Estimated by a model fitted to DFT

- I41md NbAs(103) on R-3c Ni3C(11-23): surrogate r2SCAN+rVV10 interfacial work of separation 3.1 J/m2
- Fm-3m DyH2(111) on Pa-3 RuTe2(110): surrogate r2SCAN+rVV10 (remark: this method failed a lab check: work of separation) interfacial work of separation 1.6 J/m2
- Pm-3m NdCd(110) on I-43d Th3Sb4(110): surrogate r2SCAN+rVV10 (remark: this method failed a lab check: work of separation) interfacial work of separation 1.6 J/m2
- LiZn(111)/Cu₂SnTe₃(101) stack: surrogate r2SCAN+rVV10 interfacial work of separation 1.4 J/m2
- Fm-3m Li2Te(111) on Fm-3m Mg2Ge(111): surrogate r2SCAN+rVV10 interfacial work of separation 1 J/m2
- Ni₃Sn₄(001)/WSe₂(0001) stack: surrogate r2SCAN+rVV10 (remark: this method failed a lab check: work of separation) interfacial work of separation 0.6 J/m2
- δ-NbN(100)/SnSb₂Te₄(0001) stack: surrogate r2SCAN+rVV10 (remark: this method failed a lab check: work of separation) interfacial work of separation 0.8 J/m2
- MnPd(110)/Cu(100) stack: surrogate r2SCAN+rVV10 interfacial work of separation 3 J/m2
- Ti₅Se₄(110)/PtSb(101̄0) stack: surrogate r2SCAN+rVV10 interfacial work of separation 0.9 J/m2
- Ti₂AlC(0001)/GdGaO₃(100) stack: surrogate r2SCAN+rVV10 (remark: this method failed a lab check: work of separation) interfacial work of separation 3.4 J/m2
- F-43m GaSb(111)A on P63/mmc BN(0001): surrogate r2SCAN+rVV10 interfacial work of separation 0.3 J/m2
- Ti₆O(101̄0)/HfTe₂(0001) stack: surrogate r2SCAN+rVV10 interfacial work of separation 1.9 J/m2
- LaPt₂(110)/Ru₅Si₃(110) stack: surrogate r2SCAN+rVV10 interfacial work of separation 3.7 J/m2
- TaAs(103)/ScNi₂(100) stack: surrogate r2SCAN+rVV10 interfacial work of separation 2.9 J/m2
- KO(010)/Mg₂Si(110) stack: surrogate r2SCAN+rVV10 interfacial work of separation 0.4 J/m2
- Be(0001)/Ta₂N(112̄1̄) stack: surrogate r2SCAN+rVV10 interfacial work of separation 3.8 J/m2
- Co₂MnGa(110)/Ru(0001) stack: surrogate r2SCAN+rVV10 interfacial work of separation 5.1 J/m2
- Ta₆S(001)/WC(101̄1) stack: surrogate r2SCAN+rVV10 interfacial work of separation 4.7 J/m2
- Fm-3m TiN(100) on P6/mmm TaB2(10-12): surrogate r2SCAN+rVV10 interfacial work of separation 3.4 J/m2
- CuScS₂(112̄0)/tetragonal GeO₂(110) stack: surrogate r2SCAN+rVV10 interfacial work of separation 1.3 J/m2
- Ti₂N(111) (anti-rutile type) with a Sr(001) overlayer: surrogate r2SCAN+rVV10 (remark: this method has passed no lab check, and failed one on pairs that react) interfacial work of separation 1.3 J/m2
- Pt₂Ge(101̄0)/Sr(101̄0) stack: surrogate r2SCAN+rVV10 interfacial work of separation 2.8 J/m2
- CuAu₃(110)/PtSi(101) stack: surrogate r2SCAN+rVV10 interfacial work of separation 2.7 J/m2
- HgCdTe₂(112) [zincblende (110)]/cubic GaN(110) stack: surrogate r2SCAN+rVV10 interfacial work of separation 0.8 J/m2
- TaAs(001)/AlN(101̄0) stack: surrogate r2SCAN+rVV10 (remark: this method failed a lab check: work of separation) interfacial work of separation 2.8 J/m2
- Ti(101̄0)/AgYTe₂(100) stack: surrogate r2SCAN+rVV10 (remark: this method failed a lab check: work of separation) interfacial work of separation 2 J/m2
- SmRh(110)/Pt₃Te₄(0001) stack: surrogate r2SCAN+rVV10 interfacial work of separation 1.8 J/m2
- Pm-3m FeNi3(110) on P41212 TeO2(110): surrogate r2SCAN+rVV10 (remark: this method failed a lab check: work of separation) interfacial work of separation 2.3 J/m2
- Cu(100)/LuNbO₄(110) stack: surrogate r2SCAN+rVV10 (remark: this method failed a lab check: work of separation) interfacial work of separation 1 J/m2
- Mo(110)/hexagonal CuAlO₂(101̄0) stack: surrogate r2SCAN+rVV10 (remark: this method failed a lab check: work of separation) interfacial work of separation 1.9 J/m2
- Fm-3m Ir2P(100) on Im-3m V(100): surrogate r2SCAN+rVV10 interfacial work of separation 6.6 J/m2
- Fm-3m InTe(100) on I4/mcm Zr2Ni(110): surrogate r2SCAN+rVV10 interfacial work of separation 2.5 J/m2